A fitted model's guesses for real and hypothetical materials:

Calculations on amorphous Ti50Ba19S31 with ML-r²SCAN+rVV10 (remark: a learned potential made the glass) yield a ΔE_f of -0.94 eV per atom.

With ML-r2SCAN, we obtain for amorphous Ni69Zn18La13 (remark: a learned potential made the glass) a ΔE_f of -0.13 eV per atom.

Calculations on amorphous Si0.46Hf0.3Pb0.24O0.755N0.67 with ML-r²SCAN+rVV10 (remark: a learned potential made the glass) yield a ΔE_f of -2.08 eV per atom.

With ML-r²SCAN+rVV10, we obtain for amorphous Hf0.74La0.15Si0.11O1.216N0.473 (remark: a learned potential made the glass) a ΔE_f of -3.07 eV per atom.

Calculations on amorphous Zr0.45Hf0.24Ga0.16Si0.15O1.326N0.396 with ML-r²SCAN+rVV10 (remark: a learned potential made the glass) yield a ΔE_f of -2.87 eV per atom.

With ML-r²SCAN+rVV10, we obtain for amorphous (SnO2)0.45(SiO2)0.38(WO3)0.17 (remark: a learned potential made the glass) a ΔE_f of -2.22 eV per atom.

With ML-r²SCAN+rVV10, we obtain for amorphous Ge21P15Te57S7 (remark: a learned potential made the glass) a ΔE_f of 0.07 eV per atom.

Calculations on amorphous Pb43Al37Ba20 oxide with ML-r²SCAN+rVV10 (remark: a learned potential made the glass) yield a ΔE_f of -2.41 eV per atom.